The following values are all machine-learning estimates of the named functional's results, rather than calculations or measurements. Some random noise has been added.

Note that the ML-r2SCAN relaxed film-substrate work of separation for Pt3Sn(111)/CaF2(111) (fluorite structure) with a sheet density of 1.0e15 Cl atoms per cm² between film and substrate (remark: not checked against measurements) is 0.0 J/m2.
For Pb(111) bonded to RuB2(110) (ruthenium diboride structure) with S impurities at 5.5e14 cm⁻² in between (remark: this method has passed no lab check, and failed one on pairs that react), the relaxed separation work (lower of the values for leaving the impurity on the film or on the substrate) at the ML-r2SCAN+rVV10 level of theory is about 0.5 J/m².
Here the separation energy per unit area (after relaxation, impurity kept on the side that minimizes the energy) for Hf-ended SrHfO3(101) (orthorhombic perovskite structure) covered first with B impurities at 1.4e15 cm⁻² and then with Sn(100) (remark: not checked against measurements) is given by ML-r2SCAN as 0.79 J/m2.
With ML-HSE06, the pair dissociation energy (energy needed to split the neutral pair into isolated neutral defects) for one Ag atom in place of a host N atom as a nearest neighbour of a single Sc atom replacing N in orthorhombic Si2N2O is 1.24 eV.
As for an overlayer of Au(111) on B-ended TiB2(0001) (aluminium diboride structure) with 10.8 S atoms per square nanometre at the buried interface (remark: this method has passed no lab check, and failed one on pairs that react), the relaxed adhesion energy (work per area to split the interface, minimized over which surface keeps the impurity) with ML-r2SCAN+rVV10 comes out at 0.5 J/m².
Note on one O atom in an interstitial position immediately neighbouring one vanadium atom in place of a host Al atom in α-Al2O3 (remark: all defects neutral): pair binding energy with ML-HSE06 is 5.3 eV.
The entry for a substitutional Be atom in the interfacial region of Nb3Sn (relaxed from COD 1523423)/Si(001) (remark: an idealized interface) records the ML-r2SCAN energy of segregation (dopant at the optimal interface site minus dopant in the semiconductor) as about -1.9 eV.
